Calculated results with some random noise added

When the Nb_Hf-Si_Hf pair in m-HfO2 is calculated with approximate HSE06, the binding energy (Fermi level at mid-gap) is 0.06 eV.